{"compound": "NiCl2", "space_group": "No. 166", "method": "ML-r2SCAN+U+rVV10", "remark": "without LO-TO splitting", "highest phonon wavenumber at q = 0 (without LO–TO splitting) [cm⁻¹]": 288}
{"compound": "BeGaPSe", "space_group": "No. 70", "method": "ML-r2SCAN+rVV10", "remark": "without LO-TO splitting", "highest phonon wavenumber at q = 0 (without LO–TO splitting) [cm⁻¹]": 585}